Surrogate-model predictions for materials that may not exist (not simulated directly):

compound  space group  case  functional  remark  result
RuO$_2$(110)–1L BiOI interface  -  -  ML-r2SCAN+rVV10  -  unrelaxed work of separation 0.39 J/m²
ScAgNa$_2$I$_6$  R3  -  ML-DFT-HSE06  -  estimated band gap 3.14 eV
amorphous Si37As27Se36  -  -  ML-r2SCAN+rVV10  a learned potential made the glass  formation energy -0.15 eV/atom
ordered Ba$_{0.75}$Ca$_{0.25}$Te  Cmmm  -  ML-r2SCAN+rVV10  -  bulk modulus 34.2 GPa
Sm$_2$C$_3$N$_6$  R-3c  (10-11)-oriented surface, from the bulk band edges  ML-DFT-r2SCAN  4f levels left out  ionization potential 6.79 eV
SrAs$_2$F$_{12}$  P1  -  ML-r2SCAN+rVV10  without LO-TO splitting  highest zone-center phonon frequency 756 cm⁻¹
ZnNi$_3$B  Pm-3m  -  ML-DFT-r2SCAN  -  bulk modulus 197 GPa
Ho$_2$TeS$_2$  Immm  -  ML-DFT-r2SCAN  -  mean lattice thermal conductivity with one isotope of each element at 300 K by the Boltzmann equation in r2SCAN 4.4 W/(m K)